In place of calculations or measurements, all entries below give a machine-learned model's estimate of what the named method would yield. Some random noise has been added.

For the relaxed work of separation (cost per unit area of detaching the film, with the impurity on the more favourable face) for Pb-ended PbTiO3(100) (tetragonal perovskite structure) covered first with an amount of Mn equivalent to 0.85 ML and then with Re(0001) (remark: not checked against measurements), the estimated r2SCAN value is about 2.0 J/m².
As for the Ru(0001)/rock salt-type LiF(001) interface with Si at 6.9 atoms per nm² (remark: this method failed a lab check: a work of adhesion's change between two substrates), the work of separation (relaxed separated slabs minus the joined interface, per unit area, with the impurity on its preferred side) with estimated r2SCAN+rVV10 comes out at about 0.39 J/m².
The estimated r2SCAN+rVV10 functional places the work of separation for an overlayer of Cu(111) on trigonal boria-type B2O3(01-11) with 11.5 atoms of S per square nanometre at the buried interface (remark: this method failed a lab check: a work of adhesion's change between two substrates) at 0.2 J/m2.
Within estimated r2SCAN+rVV10, the film-substrate work of separation (including relaxation, with the impurity remaining on the surface where it is more stable) for the interface between Pb(001) and β-YF3-type YF3(001) containing 2.3 atoms/nm² of Zr (remark: this method failed a lab check: a work of adhesion's change between two substrates) comes to 0.7 J/m2.
For the relaxed work of separation of a film of CoAl(110) on TaN(11-20) (ε-TaN structure) with S impurities at 2.6e14 cm⁻² at the interface (remark: not checked against measurements), estimated r2SCAN yields about 0.4 J/m².
The estimated r2SCAN+rVV10 prediction for the relaxed work of separation (impurity left on the energetically preferred surface) of CoAl(110) in contact with B-ended ScB2(0001) (aluminium diboride structure) across an interface containing 10.5 atoms/nm² of F (remark: this method has passed no lab check, and failed one on pairs that react) is about 0.38 J/m².
Estimated r2SCAN | the Pd(111)/Pt-ended delafossite-type PtCoO2(0001) stack with Cl at an areal density of 4.2 nm^-2 between the layers (remark: not checked against measurements) | impurity-modified work of separation | 1.5 J/m2
For a system consisting of NiAl(110) on TiO2-ended SrTiO3(001) (cubic perovskite structure) with Cl impurities at 6.6e14 cm⁻² where the two meet (remark: not checked against measurements), the estimated r2SCAN impurity-modified work of separation is 0.49 J/m2.
The estimated r2SCAN+rVV10 prediction for the relaxed work of separation (impurity left on the energetically preferred surface) of the interface between Bi(0001) and Fe2P-type Pd2Si(10-11) containing 7.0 atoms of Cl per square nanometre (remark: this method has passed no lab check, and failed one on pairs that react) is 0.5 J/m².
Question: For an overlayer of TiAl(101) on orthorhombic perovskite-type CaZrO3(001) with 9.8 S atoms per square nanometre at the buried interface (remark: this method failed a lab check: a work of adhesion's change between two substrates), what is the relaxed separation work (lower of the values for leaving the impurity on the film or on the substrate) in estimated r2SCAN+rVV10? Answer: about 0.9 J/m².
Turning to the Ba(110)/anti-CdI2-type Ta2C(01-11) stack with Al at an areal density of 7.9 nm^-2 between the layers (remark: this method has passed no lab check, and failed one on pairs that react), the estimated r2SCAN+rVV10 interfacial work of separation (both surfaces relaxed, impurity retained by the one that binds it more strongly) amounts to 1.88 J/m2.
The estimated r2SCAN+rVV10 result for the film-substrate work of separation (including relaxation, with the impurity remaining on the surface where it is more stable) of an interface holding 4.6e14 H atoms per square centimetre between Ta(110) and rock salt-type MgO(110) (remark: this method failed a lab check: a work of adhesion's change between two substrates) is 2.02 J/m².
